ML-r2SCAN meta-GGA gives an Er3Si5 contact on Cd2SeTe(001) an interface energy E_int of -0.40 J/m^2.